ML-r2SCAN predicts that Ag3Sc on amorphous HfSiO4 (remark: a learned potential made the glass; this method failed a lab check) has a WF_eff of 3.9 eV.
ML-r²SCAN+rVV10 gives C18H17N3O [P21] a bulk elastic modulus of 12 GPa.
ML-HSE06 gives AcK3O9U2 [No. 164] an estimated energy band gap of 3.8 eV.
ML-r2SCAN gives Ti2Nb3Mo4 [P-3m1] a plasma energy ħω_p of 5.3 eV.
ML-HSE06 predicts that NiSbSi [No. 155] has an estimated energy band gap of 0.0 eV.
ML-r2SCAN predicts that BaCa2O3 [No. 154] has an ε_∞ of 3.6.
ML-r²SCAN+U gives As3Nb2O12 [No. 2] (remark: without LO-TO splitting) an ω_max(Γ) of 1012 cm-1.
ML-r²SCAN with hybrid band edges gives amorphous Al2S3 on GaN (remark: a learned potential made the glass; this method failed a lab check) a conduction band offset (Al2S3 minus GaN) of 2.0 eV.
ML-r2SCAN predicts that Ca2O16S4Si [No. 14] has an ε_∞ of 2.5.
ML-r²SCAN+rVV10 gives Gd2Sc14SeTe23 [No. 166] a direction-averaged coefficient of linear thermal expansion (CLTE) at room temperature of 11 ×10⁻⁶ K⁻¹.
ML-r2SCAN predicts that the Ge–Si antisite pair in GeP4SiZn2 [No. 82] (charge: 0) has an energy required to interchange two atoms on nearby lattice sites of 0.0 eV.
ML-HSE06 gives Al2BaC2 [No. 194] an estimated energy band gap of 0.7 eV.
ML-r²SCAN+rVV10 gives Al2Te4Zn [No. 125] (remark: without LO-TO splitting) an ω_max(Γ) of 358 cm-1.
ML-r²SCAN+U on a learned potential's paths gives La interstitial migration in Ga3La4O8 [No. 139] (ion charge: 3, path: the easiest) a migration barrier of 3.0 eV.
ML-PBEsol predicts that the (110) surface of Cs2RbLuH6 [Fm-3m] has a surface energy per unit area of 0.2 J m⁻².
ML-r2SCAN predicts that CuNiY [No. 187] has a direction-averaged coefficient of linear thermal expansion (CLTE) at room temperature of 12 ×10⁻⁶ K⁻¹.
ML-r²SCAN+D3 gives glassy Se44Ga29Te27 (remark: a learned potential made the glass) a ΔE_f of -0.3 eV atom⁻¹.
ML-r2SCAN predicts that a neutral Zr vacancy in B16LaZr7 [No. 63] (Zr-rich conditions) has a defect formation energy of 5.2 eV.
ML-HSE06 predicts that a (010) slab of CoSiTe [No. 61] (from the bulk band edges) has an ionization potential of 5.4 eV.
ML-r2SCAN gives a neutral N vacancy in Zr4Te3C3SN [R-3m] (N-rich) a defect formation energy of 3.6 eV.
ML-r²SCAN+rVV10 gives aluminum (111)/1L hafnium disulfide an unrelaxed separation energy per unit area of 0.5 J m⁻².
ML-r²SCAN+rVV10 predicts that glassy Te39Ge27Se27In7 (remark: a learned potential made the glass) has a mass density of 5.1 g/cm³.
ML-r²SCAN with HSE06's shift predicts that glassy S45Sb40Ge15 (remark: a learned potential made the glass; this method failed a lab check) has an estimated Tauc band gap of 0.8 eV.
ML-r²SCAN with hybrid band edges predicts that amorphous Hf0.8Mg0.2O1.8 on GaAs (remark: a learned potential made the glass; this method failed a lab check) has a conduction band offset (Hf0.8Mg0.2O1.8 minus GaAs) of 2.2 eV.